Machine-learning estimates, not calculations

Formula; Theory; Remark; Work of separation [J m-2]
P4/mmm TaRu(111) on R-3m SrCN2(01-12); ML-estimated r2SCAN+rVV10; this method failed a lab check: work of separation; 1.65